Estimated by a model fitted to DFT

crystal, space group, case, method, remark, result
zincblende gallium antimonide, -, (N_Sb–Sn_Ga) defect complex, surrogate HSE06, -, binding energy of the complex (energy released on pairing) for N_Sb^0 + Sn_Ga^+1 + 2 e⁻ -> (N_Sb–Sn_Ga)^-1 0.44 eV
alpha-quartz silica, -, (B_Si–Lu_Si) defect complex, ML-HSE06, -, binding energy of the complex (energy released on pairing) for Fermi energy at mid-gap -0.62 eV
2H-WSe2, P63/mmc, Ti on W's site next to interstitial O, ML-HSE06, -, binding energy of the complex (energy released on pairing) for Fermi energy at the valence band edge 0.59 eV
monoclinic hafnium oxide, -, (Al_Hf–Lu_Hf) defect complex, ML-HSE06, -, binding energy of the complex (energy released on pairing) for neutral defects 1.52 eV
rutile SnO2, P42/mnm, C on O's site next to Cd on Sn's site, ML-estimated HSE06, -, binding energy of the complex (energy released on pairing) for neutral defects 5.98 eV
HZO, Pc, "(As_O–Sc_Hf) defect complex, modeled as an ordered alloy", ML-predicted HSE06, -, binding energy of the complex (energy released on pairing) for Fermi energy at mid-gap -0.05 eV
bcc tantalum, -, vacancy-mediated nitrogen diffusion on the tantalum sublattice, estimated r2SCAN, -, migration barrier 1.48 eV
2H-WS2, P63/mmc, Ag on W's site next to Mo on W's site, estimated HSE06, -, binding energy of the complex (energy released on pairing) for neutral defects -0.01 eV
wurtzite aluminum nitride, P6_3mc, (As_N–Li_Al) defect complex, ML-HSE06, -, binding energy of the complex (energy released on pairing) for Fermi energy at the valence band edge 5.48 eV
monoclinic zirconia, P2_1/c, (B_Zr–Sc_Zr) defect complex, ML-HSE06, -, binding energy of the complex (energy released on pairing) for B_Zr^+1 + Sc_Zr^0 -> (B_Zr–Sc_Zr)^+1 1.13 eV
ordered zincblende SiGe, -, "Zr_i diffusion, +4 charge state", ML-estimated r2SCAN, -, migration barrier 1.73 eV
rhombohedral lanthanum aluminate, R-3c, (F_O–Mn_i) defect complex, ML-estimated HSE06, shallow levels aren't counted, trap depth Ec − Et (+3/+2) 2.82 eV